Machine-learning estimates, not calculations

- Ti(0001) on N-ended Ti3AlN(111) (antiperovskite structure): ML-r2SCAN+rVV10 (remark: this method has passed no lab check, and failed one on pairs that react) ideal work of separation 4.52 J/m²
- cubic ThGe(100) grown on cubic VN(100): ML-r2SCAN+rVV10 ideal work of separation 1.69 J/m²
- Pm-3m FeNi3(100) on Fm-3m Cu(111): ML-r2SCAN+rVV10 ideal work of separation 3.88 J/m²
- tetragonal Pd₄Se(100) grown on tetragonal Cu₂WS₄(001): ML-r2SCAN+rVV10 (remark: this method failed a lab check: work of separation) ideal work of separation 1.4 J/m²
- cubic Co₂MnGe(111) grown on tetragonal Ag₂BaGeS₄(100): ML-r2SCAN+rVV10 (remark: this method failed a lab check: work of separation) ideal work of separation 1.97 J/m²
- tetragonal In(001) grown on monoclinic ZnWO₄(010): ML-r2SCAN+rVV10 (remark: this method failed a lab check: work of separation) ideal work of separation 0.45 J/m²
- cubic CdS(110) grown on orthorhombic BiInO₃(010): ML-r2SCAN+rVV10 ideal work of separation 1.2 J/m²
- hexagonal Ti(0001) grown on orthorhombic Ba₂PdF₆(111): ML-r2SCAN+rVV10 (remark: this method failed a lab check: work of separation) ideal work of separation 0.99 J/m²
- orthorhombic Pd₇Se₄(010) grown on cubic CuI(110): ML-r2SCAN+rVV10 (remark: this method failed a lab check: work of separation) ideal work of separation 0.85 J/m²
- cubic ZrRh₃(110) grown on hexagonal MoN(101̄0): ML-r2SCAN+rVV10 ideal work of separation 3.85 J/m²
- Cmcm CaSO4(001) on R3m Sb2TeSe2(0001): ML-r2SCAN+rVV10 ideal work of separation 0.24 J/m²
- P3121 IrGe4(0001) on P6/mmm TaB2(10-12): ML-r2SCAN+rVV10 ideal work of separation 3.21 J/m²